At the ML-DFT-r2SCAN level, YErGe (space group I4/mmm, tetragonal) shows an average phonon frequency of 120 cm-1.
According to ML-DFT-r2SCAN, Ca2Y6Ti3Se3O29 (space group P-1, triclinic) has an average phonon frequency of 379 cm-1.
According to ML-DFT-r2SCAN, HgGa2Se4 (space group R32) has an average phonon frequency of 143 cm-1.
According to ML-r2SCAN+rVV10, Na3As (space group P63/mmc) has an average phonon frequency of 138 cm-1.
According to ML-r2SCAN+rVV10, Cu2WSe4 (space group P-42m, tetragonal) has an average phonon frequency of 159 cm-1.
At the ML-r2SCAN+U level, Ca2Ti3O8 (space group C2/m) shows an average phonon frequency of 368 cm-1.
According to ML-DFT-r2SCAN, KCr5S8 (space group C2/m, monoclinic) has an average phonon frequency of 241 cm-1.
According to ML-DFT-r2SCAN, Be11Te2As6 (space group P4_2/nmc, tetragonal) has an average phonon frequency of 313 cm-1.
At the ML-DFT-r2SCAN level, LiAcTiO4 (space group P4/nmm, tetragonal) shows an average phonon frequency of 344 cm-1.
According to ML-r2SCAN+rVV10, C14H24Cl12InP8Nb6 (space group Fm-3m, cubic) has an average phonon frequency of 805 cm-1.
According to ML-r2SCAN+rVV10, Sc2ZnPo4 (space group C2/m, monoclinic) has an average phonon frequency of 108 cm-1.
According to ML-r2SCAN+rVV10, Ba3Be14Cu10Sn5Te26Se6 (space group Pmmn, orthorhombic) has an average phonon frequency of 179 cm-1.
At the ML-r2SCAN+rVV10 level, Si9AsP3H18N2 (space group P-1, triclinic) shows an average phonon frequency of 816 cm-1.
At the ML-DFT-r2SCAN level, AgNi2PtS4 (space group P-42m, tetragonal) shows an average phonon frequency of 219 cm-1.
At the ML-r2SCAN+U level, Zn2PdTa2O8 (space group C2/c, monoclinic) shows an average phonon frequency of 351 cm-1.
At the ML-DFT-r2SCAN level, SrNiO2 (space group R-3m) shows an average phonon frequency of 278 cm-1.
At the ML-DFT-r2SCAN level, BaMg5Co6F30 (space group C2, monoclinic) shows an average phonon frequency of 298 cm-1.
At the ML-DFT-r2SCAN level, Fe2NbAl (space group Fm-3m) shows an average phonon frequency of 263 cm-1.
According to ML-DFT-r2SCAN, LiLaMo2O8 (space group I-4, tetragonal) has an average phonon frequency of 370 cm-1.
According to ML-DFT-r2SCAN, CdZrS3 (space group Cmm2, orthorhombic) has an average phonon frequency of 191 cm-1.
According to ML-r2SCAN+rVV10, K3Ba6Si4Se9S6 (space group C2) has an average phonon frequency of 172 cm-1.
At the ML-r2SCAN+U level, Ga6Ni5Ge5B4O30 (space group P1, triclinic) shows an average phonon frequency of 465 cm-1.
At the ML-DFT-r2SCAN level, La5Mg3 (space group P6_3/mcm, hexagonal) shows an average phonon frequency of 101 cm-1.
At the ML-r2SCAN+rVV10 level, Cs2AgF3 (space group Pnma, orthorhombic) shows an average phonon frequency of 133 cm-1.
According to ML-DFT-r2SCAN, LiSbF6 (space group R-3, rhombohedral) has an average phonon frequency of 313 cm-1.
At the ML-DFT-r2SCAN level, KNaY2Zr2O8 (space group P-42_1m, tetragonal) shows an average phonon frequency of 314 cm-1.
According to ML-DFT-r2SCAN, RbK3Li12Ge4O16 (space group I4/m, tetragonal) has an average phonon frequency of 373 cm-1.
According to ML-DFT-r2SCAN, Ba3SrTaRhO8 (space group Pca2_1, orthorhombic) has an average phonon frequency of 283 cm-1.
At the ML-r2SCAN+rVV10 level, MnGeSb2 (space group R3m, rhombohedral) shows an average phonon frequency of 132 cm-1.
At the ML-r2SCAN+rVV10 level, ZnGeSiO5 (space group Pnnm) shows an average phonon frequency of 457 cm-1.
At the ML-DFT-r2SCAN level, CuMnLu4Se4S4 (space group F-43m, cubic) shows an average phonon frequency of 159 cm-1.
At the ML-r2SCAN+U level, ZnMnGe2O6 (space group C2/c) shows an average phonon frequency of 377 cm-1.